According to ML-DFT-r2SCAN, Al2FeCoO6 in I-4, tetragonal has a vibrational contribution to the free energy at 200 K of 76.5 meV atom⁻¹.